| compound | symmetry | system | theory | median speed (heat carriers) [km/s] |
|---|---|---|---|---|
| Ba2TbNbO6 | I4/m | at 300 K | ML-DFT-r2SCAN | 2.2 |
| rhombohedral Ba7Si(BO3)6 | R-3, #148 | temperature: 300 K | ML-DFT-r2SCAN | 2.2 |
| HgMoO4 | I41/a | at 300 K | ML-DFT-r2SCAN | 1.7 |
| orthorhombic SrSc2MgO5 | Immm, #71 | temperature: 300 K | ML-DFT-r2SCAN | 3.5 |
| orthorhombic SrMg2CrN4 | Pmn21, #31 | temperature: 300 K | ML-DFT-r2SCAN | 3.3 |
| Na6SrMg5Sb6 | I4/mmm | at 300 K | ML-r2SCAN+rVV10 | 2.0 |
| SrS2 | I4/mcm | at 300 K | ML-r2SCAN+rVV10 | 2.8 |
| orthorhombic CuSiO3 | Pbcn, #60 | temperature: 300 K | ML-r2SCAN+U | 3.1 |
| orthorhombic LiCrHfS4 | Imma, #74 | temperature: 300 K | ML-DFT-r2SCAN | 2.5 |
| Cs2GeI6 | Fm-3m | at 300 K | ML-r2SCAN+rVV10 | 1.16 |
| trigonal Mg2In2Se5 | P-3m1, #164 | temperature: 300 K | ML-r2SCAN+rVV10 | 1.8 |
| triclinic B2SiO5 | P-1, #2 | temperature: 300 K | ML-DFT-r2SCAN | 4.7 |
| SrP10 | Cmc21 | at 300 K | ML-DFT-r2SCAN | 2.2 |
| orthorhombic SrGeS2 | Pmc21, #26 | temperature: 300 K | ML-DFT-r2SCAN | 2.3 |
| orthorhombic BeF2 | Pmmn, #59 | temperature: 300 K | ML-DFT-r2SCAN | 3.5 |
| orthorhombic LiCu7Ga8O16 | P21212, #18 | temperature: 300 K | ML-DFT-r2SCAN | 3.0 |
| Ca2AlTaO6 | P4mm | at 300 K | ML-DFT-r2SCAN | 3.5 |
| Ba3BiO3Cl3 | Pnma | at 300 K | ML-r2SCAN+rVV10 | 1.5 |
| Ba3Si2La6O16 | P-1 | at 300 K | ML-DFT-r2SCAN | 2.4 |
| monoclinic ordered Sn0.2Ge0.8Te | Cm, #8 | temperature: 300 K | ML-r2SCAN+rVV10 | 1.6 |
| monoclinic YTiSi2O7 | C2, #5 | temperature: 300 K | ML-r2SCAN+U | 3.8 |
| orthorhombic ordered In2Te1.5Se1.5 | C2221, #20 | temperature: 300 K | ML-r2SCAN+rVV10 | 1.4 |
| orthorhombic Sr2Al5As7O23 | Ima2, #46 | temperature: 300 K | ML-DFT-r2SCAN | 2.8 |
| Al3NiGaSe7 | P63 | at 300 K | ML-DFT-r2SCAN | 2.1 |
| orthorhombic NB4 | Pnnm, #58 | temperature: 300 K | ML-DFT-r2SCAN | 7.0 |
| monoclinic V3Fe2BiO12 | C2/m, #12 | temperature: 300 K | ML-r2SCAN+U | 2.3 |
| NaSr2CaGe2N5 | I-4m2 | at 300 K | ML-DFT-r2SCAN | 2.9 |
| orthorhombic MgMnTe2 | Pna21, #33 | temperature: 300 K | ML-r2SCAN+rVV10 | 1.7 |
| monoclinic BaCa3Ti4O12 | Pm, #6 | temperature: 300 K | ML-DFT-r2SCAN | 3.1 |
| monoclinic Y6C3SeS2 | C2/m, #12 | temperature: 300 K | ML-DFT-r2SCAN | 3.1 |
| triclinic Zn2V3O8 | P1, #1 | temperature: 300 K | ML-r2SCAN+U | 3.5 |
| monoclinic Cu2CdSiSe3S | Cm, #8 | temperature: 300 K | ML-DFT-r2SCAN | 2.2 |